Approximate values from a learned model for real and hypothetical materials (not simulated directly)

According to ML-r²SCAN, rhombohedral KTiAlF8 [R-3m] has an electronic contribution to the dielectric constant from r2SCAN of 2.07.

According to ML-r²SCAN, orthorhombic Cd4GaAg2BO8 [Pmn2_1] has an electronic contribution to the dielectric constant from r2SCAN of 5.02.

At the ML-HSE06 level, hexagonal K2CeCl6 [P6_3/mmc] shows a clamped-ion dielectric permittivity ε(∞) of 2.86.

According to ML-HSE06, tetragonal BeMnSe2 [I-42d] has a clamped-ion dielectric permittivity ε(∞) of 5.66.

According to ML-r²SCAN, AlWN3 [R32] has a clamped-ion dielectric permittivity ε(∞) of 8.9.

At the ML-r²SCAN and r²SCAN+rVV10 level, K4Tl2Ge3Se6S3 [C2/c] shows a clamped-ion dielectric permittivity ε(∞) of 5.15.

According to ML-r²SCAN, orthorhombic La4AcN5 [Immm] has an electronic contribution to the dielectric constant from r2SCAN of 9.9.

According to ML-HSE06, RbClO4 [Pnma] has a clamped-ion dielectric permittivity ε(∞) of 2.13.

According to ML-HSE06, on the structure from r²SCAN, monoclinic Na3TlFe2O6 [C2/m] has a clamped-ion dielectric permittivity ε(∞) of 4.15.

At the ML-r²SCAN and r²SCAN+rVV10 level, cubic RbBr [Fm-3m] shows a clamped-ion dielectric permittivity ε(∞) of 2.43.

According to ML-r²SCANh, triclinic Sm3AuO6 [P-1] has a clamped-ion dielectric permittivity ε(∞) of 4.47.

At the ML-r²SCAN+U and HSE06 level, monoclinic Ba4U2V4Co2O17 [C2/m] shows a clamped-ion dielectric permittivity ε(∞) of 4.91.